Source of all values: a machine-learned model estimating the named method's output, not calculations or measurements. Some random noise has been added.

Note on Mo-terminated CuAl2-structured Mo2B (001) coated with Au (111), with an amount of oxygen equivalent to 0.94 ML at the boundary (remark: not checked against measurements): interfacial work of separation (both surfaces relaxed, impurity retained by the one that binds it more strongly) with ML-predicted r2SCAN meta-GGA is 0.3 J/m^2.
For Tl (0001) deposited over 6.7e14 atoms/cm² of chlorine on ruthenium diboride-structured OsB2 (110) (remark: this method has passed no lab check, and failed one on pairs that react), the relaxed work of separation (impurity left on the energetically preferred surface) expected from ML-predicted r2SCAN+rVV10 is about 0.5 J/m^2.
For a single palladium interstitial at the Si (001) face beneath a layer of Ba0.8La0.2O1.1 (remark: an idealized interface; a learned potential made the glass), ML-predicted r2SCAN meta-GGA gives the interfacial dopant segregation energy as -0.4 eV.
System: a dopant-vacancy complex of composition Al3CV in diamond cubic Si (Fd-3m) (remark: all defects neutral); functional: ML-predicted HSE06 hybrid DFT; total cluster binding energy: 3.78 eV.
ML-predicted r2SCAN meta-GGA puts the interface segregation energy (referenced to the dopant inside the semiconductor, negative if the best interface site attracts it) for substitutional tin placed at the Mg-on-Si (111) interface (remark: an idealized interface) at about -0.7 eV.
Modelling a substitutional indium atom complexed with a substitutional yttrium atom in diamond cubic silicon (Fd3̄m, no. 227) with ML-predicted HSE06 hybrid DFT, one finds that the E_bind (neutral defects, energy released on pairing) is 1.1 eV.
For the Eb (neutral pair from neutral constituents, isolated defects minus complex) of a complex of the Ru interstitial and substitutional H in diamond-cubic germanium (No. 227), ML-predicted HSE06 hybrid DFT yields 2.4 eV.
Going by ML-predicted HSE06 hybrid DFT, the total vacancy-dopant binding energy for a vacancy decorated with one Sb and one B on adjacent substitutional sites in silicon (remark: all defects neutral) should be about 2.5 eV.
The ML-predicted r2SCAN meta-GGA functional places the relaxed work of separation (cost per unit area of detaching the film, with the impurity on the more favourable face) for an interface holding 13.6 hydrogen atoms per square nanometre between NiAl (110) and anti-CdI2-structured Ta2C (01-11) (remark: not checked against measurements) at about 1.7 J/m^2.
Question: For the Al3Sc (111)/rhombohedral oxyfluoride-structured YOF (0001) interface after the addition of carbon at 3.5 atoms per nm² (remark: not checked against measurements), what is the interfacial work of separation in ML-predicted r2SCAN meta-GGA? Answer: 0.5 J/m^2.
Result for the Cu (111)/TiO2 (110) (rutile type) junction incorporating an amount of carbon equivalent to 1/4 ML (remark: not checked against measurements), ML-predicted r2SCAN meta-GGA level, relaxed work of separation: 0.9 J/m^2.
